Surrogate-model predictions

Q: What does ML-predicted hybrid DFT (HSE06) give for a Cl interstitial defect adjacent to a vanadium interstitial defect in 4H-carborundum (remark: shallow levels aren't counted)?
A: The transition level above valence band (0/-1) is 2.78 eV.